Machine-learning estimates for materials that may not exist (not calculations).

Crystal; Symmetry; Theory; Remark; Result
Bi2 La1 Rh1; P4/nmm; ML-r2SCAN+rVV10; -; shear elastic modulus 29.1 GPa
B12 Co1 Ir4 Ta5 W2; P-6m2; ML-r²SCAN; -; formation energy -0.52 eV atom⁻¹
Al3 Ir12 Mo5 Nb6 Ta2; Pm; ML-r²SCAN; -; estimated E_gap 0.00 eV
ordered Ta0.25Nb1.75CF2; P-3m1; ML-r²SCAN; -; estimated E_gap 0.00 eV
Pd5 Ti3 Zn4; Pmmm; ML-PBEsol; -; estimated E_gap 0.00 eV
amorphous Ge0.43Ti0.35Te0.18Nb0.04O2.02; -; ML-r2SCAN with HSE06's shift; "a learned potential made the glass; this method failed a lab check"; estimated band gap energy by the Tauc method 4.13 eV
amorphous Se48Ta40Al12 oxide; -; ML-r²SCAN; a learned potential made the glass; form. energy -2.31 eV atom⁻¹
amorphous GaYOxNy (Ga:Y = 96:4, O:N = 94:6); -; ML-HSE06; a learned potential made the glass; estimated band gap including tail states 3.80 eV